Crystal & Space group & System & Theory & Remark & Result \\
\hline
Na$_{2}$YIn$_{3}$Se$_{6}$ & P1 & - & ML-r²SCAN+rVV10 & - & K$_{0}$ 42.7 GPa \\
MoS$_{2}$ (0001) [P6$_{3}$/mmc] on a CdSe (100) [F$\bar{4}$3m] substrate & - & - & ML-r²SCAN+rVV10 & this method failed a lab check & work of separation per unit area 0.30 J/m² \\
Li$_{2}$S (110) [Fm$\bar{3}$m] on GeS (001) [Pnma] & - & - & ML-r²SCAN+rVV10 with HSE06 band edges & - & valence band offset ΔE$_{v}$ (positive if lower in GeS) -1.29 eV \\
Mg$_{3}$Sb$_{6}$O$_{11}$ & P$\bar{3}$m1 & Mg_Sb–Sb_Mg double antisite, charge: 0 & ML-DFT-r2SCAN & - & antisite pair formation energy (nearby sites) 2.02 eV \\